Every entry in this file is a machine-learned estimate of what the listed functional would return, not a calculated or measured result. Some random noise has been added.

Here the segregation energy (negative when the best interface site is more stable than a site inside the semiconductor) for one Cl atom in an interstitial position at the interface of Si(001) with an overlayer of amorphous Zr0.6Tm0.4O1.54N0.17 (remark: an idealized interface; a learned potential made the glass) is given by ML-r2SCAN as -3.7 eV.
Based on ML-r2SCAN, the segregation energy per dopant atom for substitutional Al at an interface site in the Rh2Si/Si(111) stack (remark: an idealized interface) is estimated at -1.4 eV.
[ML-r2SCAN] The segregation energy (dopant energy at the best interface site minus that inside the semiconductor) for the P-on-Si substitution at an interface site in the GdSi2 (ThSi2 type)/Si(001) stack (remark: an idealized interface) is -1.37 eV.
Within the ML-r2SCAN approximation, the segregation energy (energy change on moving the dopant from inside the semiconductor to its most stable interface site) for the Mo interstitial at the junction of Cr and Ge(001) (remark: an idealized interface) takes the value -3.9 eV.
Question: For the amorphous Ho0.7Si0.3O1.41N0.16/Ge(001) heterointerface hosting an interstitial Ru atom (remark: an idealized interface; a learned potential made the glass), what is the dopant segregation energy (positive if the dopant prefers the semiconductor interior to every interface site) in ML-r2SCAN? Answer: -1.6 eV.
The ML-r2SCAN number for the segregation energy per atom (most stable interface position minus a position inside the semiconductor) of a single Ni interstitial at the plane of contact between Rh2Sb and Si(001) (remark: an idealized interface) is about -1.6 eV.
